Properties predicted by machine learning for possibly hypothetical materials (not simulated directly)

We ran ML-r2SCAN on Mg7(HAsO4)4(AsO4)2 in No. 2 and found that its hole effective mass is 11.5 m_0.